Estimates, from a fitted model

# ML-estimated heat of formation [eV/at.]; ML-estimated shear modulus [GPa]; ML-estimated hardness [GPa]; ML-estimated compression modulus [GPa]
KSc2: 0.05 9.6 0.8 21.3
YAs3: -0.77 38.9 4.5 69
Rb2NaNdCl6 (Fm-3m): -2.43 10.3 0.65 19.7
Lu0.8Ho0.2Te2ClO5: -1.96 23.8 2.9 40.7
LiAl3F10: -3.81 51 4.7 69
Cl5Gd2 (P21/m): -2.53 15.6 1.5 34.6
CaK4F6: -3.31 17.9 0.67 34.2
Ce12SmS9N7: -2.21 42.9 5.6 81